Estimated by a model fitted to DFT

crystal, theory, ideal work of separation [J m⁻²]
NiGe(011) (Pnma) deposited on Al(111) (Fm3̄m), estimated r2SCAN+rVV10, 1.91